Values estimated by a neural network for materials that may not exist (not calculations):

| crystal | space group | case | method | remark | IP [eV] |
|---|---|---|---|---|---|
| (101) triclinic Mn<sub>2</sub>F<sub>5</sub> surface | P-1, No. 2 | from the bulk band edges | ML-HSE06 hybrid DFT | - | 7.84 |
| (100) orthorhombic Cs<sub>2</sub>VO<sub>2</sub>Cl<sub>3</sub> surface | Pnma, No. 62 | from the bulk band edges | ML-HSE06 hybrid DFT | - | 7.05 |
| LiLa2YTa2O8F4 | C2/c | (22-1) surface, from the bulk band edges | ML-r2SCAN meta-GGA | - | 7.18 |
| (110) tetragonal CsBH<sub>4</sub> surface | P4<sub>2</sub>/nmc, No. 137 | from the bulk band edges | ML-HSE06 hybrid DFT | - | 7.44 |
| (011) orthorhombic AsVO<sub>5</sub> surface | Pnma, No. 62 | from the bulk band edges | ML-HSE06 hybrid DFT | - | 10.25 |
| (010) monoclinic Ca(BF<sub>4</sub>)<sub>2</sub> surface | P2<sub>1</sub>/c, No. 14 | from the bulk band edges | ML-HSE06 hybrid DFT | - | 11.40 |
| (0001) rhombohedral La<sub>6</sub>SO<sub>12</sub> surface | R-3, No. 148 | from the bulk band edges | ML-r2SCAN meta-GGA | - | 5.46 |
| (11-1) monoclinic CuMnV<sub>4</sub>O<sub>12</sub> surface | C2, No. 5 | from the bulk band edges | ML-HSE06 hybrid DFT | - | 8.15 |
| (011) triclinic CuInF<sub>5</sub> surface | P-1, No. 2 | from the bulk band edges | ML-r2SCAN meta-GGA | - | 8.15 |
| (100) tetragonal Sr<sub>2</sub>MgSi<sub>2</sub>O<sub>7</sub> surface | P-42<sub>1</sub>m, No. 113 | from the bulk band edges | ML-r2SCAN meta-GGA | - | 7.37 |
| (010) triclinic RbNaSe<sub>2</sub>O<sub>7</sub> surface | P-1, No. 2 | from the bulk band edges | ML-r2SCAN+rVV10 | - | 7.84 |
| Cu3ZnO4 | C222 | (010) surface, from the bulk band edges | ML-r2SCAN+U | - | 5.74 |
| (110) monoclinic Al<sub>3</sub>Sn<sub>2</sub>F<sub>17</sub> surface | Cm, No. 8 | from the bulk band edges | ML-HSE06 hybrid DFT | - | 12.06 |
| (001) monoclinic BaYNaO<sub>3</sub> surface | P2<sub>1</sub>/m, No. 11 | from the bulk band edges | ML-r2SCAN meta-GGA | - | 3.89 |
| (0001) hexagonal MoPo<sub>2</sub> surface | P6<sub>3</sub>/mmc, No. 194 | from the bulk band edges | ML-r2SCAN meta-GGA | - | 4.58 |
| (011) orthorhombic RbBO<sub>2</sub> surface | Pnma, No. 62 | from the bulk band edges | ML-r2SCAN meta-GGA | - | 4.62 |
| (010) orthorhombic BaZnF<sub>4</sub> surface | Cmc2<sub>1</sub>, No. 36 | from the bulk band edges | ML-r2SCAN meta-GGA | - | 7.73 |
| (001) monoclinic Y<sub>2</sub>InGaBi<sub>4</sub>O<sub>13</sub> surface | P2<sub>1</sub>, No. 4 | from the bulk band edges | ML-HSE06 hybrid DFT | - | 5.69 |
| (100) orthorhombic Li<sub>2</sub>NdCuOSeS surface | Pmmn, No. 59 | from the bulk band edges | ML-r2SCAN meta-GGA | 4f levels left out | 4.01 |
| BaZnP2O7 | P-1 | (010) surface, from the bulk band edges | ML-r2SCAN meta-GGA | - | 7.37 |
| (10-10) rhombohedral TaNbV<sub>2</sub>O<sub>6</sub> surface | R3, No. 146 | from the bulk band edges | ML-HSE06 hybrid DFT | - | 4.00 |
| (100) triclinic C<sub>7</sub>H<sub>7</sub>Cl<sub>2</sub>NO<sub>2</sub>S surface | P-1, No. 2 | from the bulk band edges | ML-HSE06 hybrid DFT | - | 6.53 |
| (017) orthorhombic Ba<sub>3</sub>Sc<sub>3</sub>Ga<sub>2</sub>BO<sub>12</sub> surface | Amm2, No. 38 | from the bulk band edges | ML-r2SCAN meta-GGA | - | 5.56 |
| KCaReO5 | Cmcm | (201) surface, from the bulk band edges | ML-r2SCAN meta-GGA | - | 6.33 |
| (211) orthorhombic MgSnO<sub>3</sub> surface | Pbca, No. 61 | from the bulk band edges | ML-r2SCAN meta-GGA | - | 7.60 |
| LiLuSiO4 | Pnma | (110) surface, from the bulk band edges | ML-HSE06 hybrid DFT | - | 8.30 |
| (100) tetragonal Ca<sub>7</sub>Zn<sub>7</sub>Ag<sub>2</sub>SeS<sub>14</sub> surface | P4<sub>2</sub>/mnm, No. 136 | from the bulk band edges | ML-HSE06 hybrid DFT | - | 5.41 |
| CaCoV2O7 | P-1 | (001) surface, from the bulk band edges | ML-HSE06 hybrid DFT | - | 7.46 |
| (20-1) monoclinic Sr<sub>2</sub>GeF<sub>8</sub> surface | C2/m, No. 12 | from the bulk band edges | ML-HSE06 hybrid DFT | - | 10.37 |
| (21-30) hexagonal CdO surface | P6<sub>3</sub>mc, No. 186 | from the bulk band edges | ML-r2SCAN meta-GGA | - | 5.73 |
| (001) tetragonal Sr<sub>3</sub>Fe<sub>2</sub>Te<sub>5</sub>Cl<sub>2</sub> surface | I4/mmm, No. 139 | from the bulk band edges | ML-r2SCAN+U | - | 5.06 |
| (101) orthorhombic Rb<sub>2</sub>BeF<sub>4</sub> surface | Pnma, No. 62 | from the bulk band edges | ML-HSE06 hybrid DFT | - | 8.72 |